A fitted model's guesses for materials that may not exist

Formula	Method	Remark	Interfacial work of separation [J/m2]
cubic NaCl(100) deposited on hexagonal AlN(10-10)	ML-r²SCAN+rVV10	this method failed a lab check	0.71
orthorhombic YAlO3(100) deposited on cubic TiN(100)	ML-r²SCAN+rVV10	this method failed a lab check	1.50
trigonal TiSe2(0001) deposited on monoclinic Zn3Mo2O9(001)	ML-r²SCAN+rVV10	this method failed a lab check	0.32
cubic Na2Se(111) deposited on cubic BaZrO3(100), fit 3	ML-r²SCAN+rVV10	this method failed a lab check	0.86
tetragonal PrSF(001) deposited on cubic Xe(110)	ML-r²SCAN+rVV10	this method failed a lab check	0.14
cubic AcH2(111) deposited on hexagonal V2AlC(0001)	ML-r²SCAN+rVV10	this method failed a lab check	2.34
orthorhombic AlGaN2(010) [wurtzite (10-10)] deposited on orthorhombic Y3TaO7(110), fit 2	ML-r²SCAN+rVV10	this method failed a lab check	1.79
rhombohedral RbLaO2(10-14) deposited on tetragonal Ba2SnO4(001)	ML-r²SCAN+rVV10	this method failed a lab check	0.87
P4/mbm Hf3Si2(100) on P-4m2 InGaAs2(001) [zincblende (100)]	ML-r²SCAN+rVV10	this method failed a lab check	2.64
cubic PrH2(111) deposited on rhombohedral B6O(0001)	ML-r²SCAN+rVV10	this method failed a lab check	2.59
cubic Ir2P(100) deposited on trigonal Te(10-10)	ML-r²SCAN+rVV10	this method failed a lab check	3.02
trigonal Ac2O3(0001) deposited on cubic TbZn(110), fit 3	ML-r²SCAN+rVV10	this method failed a lab check	1.63